* P-31m Ta2N(10-10) on F-43m GaAs(110): ML-r²SCAN+rVV10 (remark: this method failed a lab check) separation work 2.20 J m-2
* Mn2LuReO6 in Fm-3m: ML-HSE06 predicted bandgap 1.22 eV
* zirconium in molybdenum at 700 K: ML-r2SCAN segregation free energy at grain boundaries (ΔF_seg) -0.61 eV
* tetragonal GaPd6Nb in P4/mmm, (001) surface: ML-BEEF-vdW, on RPBE's structures adsorption energy ΔE_H calculated with the BEEF-vdW functional -0.21 eV
* monoclinic ZnBeBa3S20 in C2/c: ML-HSEsol static εr 8.3
* cubic Lu5Se6S2 in P4332: ML-r²SCAN+rVV10 enthalpy of formation -1.98 eV per atom
* hexagonal YSc3Fe3MnO12 in P63/mmc: ML-r²SCAN+U shear modulus 81 GPa
* rhombohedral TlNaRbSb in R3m: ML-r²SCAN+rVV10 hole eff. mass 0.74 m_e
* GaSb0.5As0.5/Ga0.75In0.25As interface (substrate: GaAs(001)): ML-HSE06 + spin-orbit coupling (remark: this method failed a lab check) ΔEc (In0.25Ga0.75As relative to GaAs0.5Sb0.5) -0.43 eV
* orthorhombic Sn2BaO3 in Pnn2, oxygen vacancy (V_O) diffusion, ion charge: -2, path: the easiest: ML-r²SCAN on a learned potential's paths diffusion energy barrier 0.64 eV
* tetragonal Mo4Cr3ZrTm3 in P4/nmm: ML-r2SCAN ħω_p 2.55 eV
* YF3 (101) [Pnma] covered by BaMg2Sb2 (0001) [P-3m1]: ML-r²SCAN+rVV10 with HSE06 band edges ΔEv (BaMg2Sb2 relative to YF3) 7.04 eV
* cubic PtCr2Si in F-43m, (100) surface: ML-r2SCAN work function 4.15 eV
* hexagonal ruthenium monoboride (RuB) in P63/mmc, (11-22) surface: ML-r2SCAN work function 4.75 eV
* triclinic Ag23TlSe8F8 in P1: ML-r2SCAN enthalpy of formation -0.57 eV per atom
* As0.625Ge0.375/Si on Ge(110): ML-HSE06 + spin-orbit coupling (remark: this method failed a lab check) ΔEv (As0.625Ge0.375 relative to Si) 0.11 eV
* triclinic Rh8Nb6Ta2Li16O39 in P-1: ML-r2SCAN static εr 23.6
* WSi2N4 monolayer/Td-MoTe2 interface: ML-r²SCAN+rVV10 rigid work of separation 0.27 J m-2
* orthorhombic CoBi2O5 in Pnma: ML-r²SCAN+U ħω_p 1.22 eV
* cubic MgLiP in F-43m: ML-r2SCAN ion-clamped dielectric constant 6.30
* AlAs0.4375Sb0.5625/In0.8125Al0.1875As on InAs(001): ML-HSE06 + spin-orbit coupling (remark: this method failed a lab check) ΔEc (In0.8125Al0.1875As relative to AlAs0.4375Sb0.5625) -0.87 eV
* amorphous 32.1Y2O3·48.2SiO2·13.9La2O3·5.8MgO: ML-r²SCAN+rVV10 (remark: a learned potential made the glass) E 94 GPa
* interface between Al3Sc (111) and TiO2-terminated BaTiO3 (001): ML-r²SCAN+rVV10 with HSE06 band edges Ec − EF at the interface -0.09 eV
* triclinic HfLi2K6GeO8 in P-1: ML-r2SCAN enthalpy of formation -2.14 eV per atom